Machine-learning estimates, not calculations

{"compound": "beta-Ga2O3", "space_group": "C2/m", "system": "nearest-neighbour configuration of one Zn atom in place of a host Ga atom and W at a site normally held by Ga", "method": "estimated HSE06", "remark": "shallow levels aren't counted", "0/-1 thermodynamic level (from VBM) [eV]": 3.97}
{"compound": "hexagonal BN", "system": "Al on B's site next to Sn on B's site", "method": "surrogate HSE06", "neutral binding energy [eV]": 0.36}
{"compound": "CdTe", "space_group": "F-43m", "system": "Se on Te moving with a neighbouring V_Te, q = +1, zinc-blende", "method": "ML-r2SCAN", "migration enthalpy [eV]": 1.42}
{"compound": "wurtzite GaN", "system": "first-neighbour pair formed by one C atom in an interstitial position and Li at an interstitial site", "method": "ML-HSE06", "defect-pair binding energy for C_i(-1) + Li_i(+1) + e⁻ → C_i–Li_i(-1) [eV]": 1.34}
{"compound": "zinc-blende GaAs", "system": "Li_i defect and Na at a site normally held by Ga side by side", "method": "ML-predicted HSE06", "binding energy (positive if they attract) (Na_Ga(-1) + Li_i(+1) → Na_Ga–Li_i(0)) [eV]": 0.6}
{"compound": "ZnSe", "space_group": "F-43m", "system": "As migration by the interstitial mechanism, zinc-blende, charge 0", "method": "ML-estimated HSE06", "migration energy [eV]": 0.57}
{"compound": "InGaZnO4", "space_group": "P2/m", "system": "substitutional P on the Zn site immediately neighbouring Re substituting for Zn, an ordered alloy", "method": "ML-HSE06", "remark": "shallow levels aren't counted", "distance of the +3/+2 level below the conduction band [eV]": 0.68}
{"compound": "4H-SiC", "system": "nearest-neighbour configuration of a single Se atom replacing Si and W on the C sublattice", "method": "ML-estimated HSE06", "remark": "shallow levels aren't counted", "(+2/+1) level measured from the valence band maximum [eV]": 1.76}
{"compound": "monoclinic ZrO2", "system": "Be on Zr's site next to Sc on Zr's site", "method": "surrogate HSE06", "binding energy (positive if they attract) (between neutral defects) [eV]": 1.08}
{"compound": "zinc-blende InP", "space_group": "F-43m", "system": "Ga at a site normally held by In with Na at a site normally held by In as its nearest neighbour", "method": "estimated HSE06", "binding energy (positive if they attract) (Fermi level at the valence band's top) [eV]": 0.17}
{"compound": "rutile TiO2", "system": "substitutional C on the O sublattice paired with Nb at a Ti site", "method": "estimated HSE06", "remark": "shallow levels aren't counted", "location of ε(+7/+5) above the valence band edge [eV]": 2.04}
{"compound": "α-Al2O3", "system": "Ca on the Al sublattice in the first coordination shell of Sb substituting for Al", "method": "estimated HSE06", "remark": "shallow levels aren't counted", "transition level above valence band (+3/+2) [eV]": 0.04}
{"compound": "CuAu-I ordered InGaAs2", "space_group": "P-4m2", "system": "Na_In-V_As pair, an ordered alloy", "method": "ML-estimated HSE06", "binding energy (positive if they attract) (Fermi level at mid-gap) [eV]": 1.16}
{"compound": "SiGe, ordered as zinc blende (the real alloy is random)", "system": "diffusing Au interstitials [0]", "method": "surrogate HSE06", "diffusion barrier [eV]": 0.53}
{"compound": "zircon-type ZrSiO4", "system": "W_Si-V_Si complex", "method": "estimated HSE06", "remark": "shallow levels aren't counted", "ε(-3/-4) above the valence band maximum [eV]": 5.46}
{"compound": "monoclinic HfO2", "space_group": "P21/c", "system": "N at an interstitial site adjacent to one Cu atom in an interstitial position", "method": "ML-predicted HSE06", "remark": "shallow levels aren't counted", "+2/+1 level, VBM-referenced [eV]": 2.17}
{"compound": "beta-Si3N4", "space_group": "P63/m", "system": "Na substituting for Si and the Si_N substitutional defect on neighbouring sites", "method": "ML-estimated HSE06", "remark": "shallow levels aren't counted", "(+3/+2) level measured from the valence band maximum [eV]": 0.98}
{"compound": "hafnon, HfSiO4", "system": "O monovacancy adjacent to the Cu interstitial", "method": "surrogate HSE06", "remark": "shallow levels aren't counted", "E(-2/-3) − E_VBM [eV]": 6.6}
{"compound": "low quartz (SiO2)", "system": "nearest-neighbour configuration of a single Ca atom replacing Si and a single Be interstitial", "method": "surrogate HSE06", "remark": "shallow levels aren't counted", "transition level above valence band (+2/+1) [eV]": 0.5}
{"compound": "rutile GeO2", "system": "Be(Ge) diffusing via V(Ge), q = -6", "method": "estimated r2SCAN", "migration energy [eV]": 2.25}
{"compound": "diamond", "system": "interstitial Si atoms [-1]", "method": "ML-r2SCAN", "hopping barrier for long-range diffusion [eV]": 3.74}
{"compound": "cubic Sc2O3", "system": "chlorine atom occupying an oxygen site paired with a hydrogen interstitial", "method": "ML-HSE06", "remark": "shallow levels aren't counted", "location of ε(+4/+2) above the valence band edge [eV]": 0.06}
{"compound": "wurtzite AlN", "space_group": "P63mc", "system": "nearest-neighbor pair of interstitial Cl and As in place of one N atom", "method": "surrogate HSE06", "binding energy (positive if they attract) (As_N(+1) + Cl_i(+1) → As_N–Cl_i(+2)) [eV]": 0.22}
{"compound": "2H-WS2", "space_group": "P63/mmc", "system": "N_S-Na_W pair", "method": "ML-HSE06", "binding energy of the pair in charge state -2 [eV]": 0.2}